Estimates for ideal, clean interfaces

InSe(0001) (P6$_3$/mmc) with a Hf$_2$Si(211) overlayer
functional: surrogate r2SCAN+rVV10
remark: this method failed a lab check: work of separation
work of separation W$_{sep}$: 1.39 J/m²

TiAl(101) on TaN-ended TaN(10−11) (tungsten carbide structure)
functional: surrogate r2SCAN+rVV10
remark: this method has passed no lab check, and failed one on pairs that react
work of separation W$_{sep}$: 3.82 J/m²

monoclinic MoO$_2$(10-1) with a Mg(0001) overlayer
functional: surrogate r2SCAN+rVV10
work of separation W$_{sep}$: 2.22 J/m²

SrSe(100) with a Si(100) overlayer
functional: surrogate r2SCAN+rVV10
work of separation W$_{sep}$: 0.58 J/m²

hexagonal MoTe$_2$(0001) with a Ca(110) overlayer
functional: surrogate r2SCAN+rVV10
remark: this method failed a lab check: work of separation
work of separation W$_{sep}$: 0.87 J/m²

SiO$_2$(100) (P4$_1$2$_1$2) with a LiI(110) overlayer
functional: surrogate r2SCAN+rVV10
work of separation W$_{sep}$: 1.21 J/m²

ScB$_2$(10-11) with a WSi$_2$(110) overlayer
functional: surrogate r2SCAN+rVV10
work of separation W$_{sep}$: 3.51 J/m²

YB$_6$(111) with a Rh(001) overlayer
functional: surrogate r2SCAN+rVV10
remark: this method has passed no lab check, and failed one on pairs that react
work of separation W$_{sep}$: 3.8 J/m²

Pm-3m CoAl(111) on R-3m Sr2NI(0001)
functional: surrogate r2SCAN+rVV10
remark: this method failed a lab check: work of separation
work of separation W$_{sep}$: 0.51 J/m²

β-W(111) with a Cu(110) overlayer
functional: surrogate r2SCAN+rVV10
work of separation W$_{sep}$: 4.87 J/m²

cubic CuI(100) with a PrCd(100) overlayer
functional: surrogate r2SCAN+rVV10
remark: this method failed a lab check: work of separation
work of separation W$_{sep}$: 1.86 J/m²

hexagonal CdS(10-10) with a Ti$_5$Si$_4$(100) overlayer
functional: surrogate r2SCAN+rVV10
remark: this method failed a lab check: work of separation
work of separation W$_{sep}$: 1.81 J/m²

AlN(0001)B with a Co$_2$Al$_9$(101) overlayer
functional: surrogate r2SCAN+rVV10
remark: this method failed a lab check: work of separation
work of separation W$_{sep}$: 2.97 J/m²

P-3m1 SiTe2(0001) on P63/mcm Ti5Si3(0001)
functional: surrogate r2SCAN+rVV10
work of separation W$_{sep}$: 2.72 J/m²

Ni$_3$B(001) with a NiGe(011) overlayer
functional: surrogate r2SCAN+rVV10
work of separation W$_{sep}$: 4.3 J/m²

P42/nmc HfO2(100) on Pca21 ZrO2(100)
functional: surrogate r2SCAN+rVV10
work of separation W$_{sep}$: 1.88 J/m²